Estimated by a model fitted to DFT

[ML-predicted HSE] zircon (ZrSiO4), substitutional C impurity at the O site adjacent to a substitutional Li impurity at the Si site (C_O–Li_Si): binding energy (positive if they attract) (C_O(+6) + Li_Si(-1) → C_O–Li_Si(+5)) = 6.74 eV
[ML-estimated HSE] anatase titanium(IV) oxide, substitutional Fe impurity at the Ti site adjacent to a Ti monovacancy (Fe_Ti–V_Ti): binding energy (positive if they attract) (Fe_Ti(+1) + v_Ti(0) + h⁺ → Fe_Ti–v_Ti(+2)) = 0.66 eV
[ML-predicted HSE] monoclinic gallia, substitutional Cd impurity at the Ga site adjacent to a substitutional N impurity at the O site (Cd_Ga–N_O): binding energy (positive if they attract) (Cd_Ga(0) + N_O(+2) → Cd_Ga–N_O(+2)) = 1.47 eV
[ML-estimated HSE] monoclinic HfO2 (P21/c), F on O's site next to interstitial Cu: binding energy (positive if they attract) (between neutral defects) = 1.45 eV
[surrogate HSE] bixbyite In2O3 (Ia-3), S on O's site next to W on In's site: binding energy (positive if they attract) (Fermi level at the conduction band's bottom) = -0.03 eV
[ML-HSE] alpha-aluminium oxide (R-3c), substitutional Ga impurity at the Al site adjacent to a substitutional La impurity at the Al site (Ga_Al–La_Al): binding energy (positive if they attract) (between neutral defects) = 0.1 eV
[ML-HSE] β-trisilicon tetranitride (P63/m), substitutional P impurity at the N site adjacent to a substitutional Zr impurity at the Si site (P_N–Zr_Si): binding energy (positive if they attract) (P_N(0) + Zr_Si(-2) → P_N–Zr_Si(-2)) = 0.62 eV
[ML-estimated HSE] cubic Sc2O3 (Ia-3), Al on Sc's site next to interstitial Cr: binding energy (positive if they attract) (Al_Sc(0) + Cr_i(+3) → Al_Sc–Cr_i(+3)) = 0.71 eV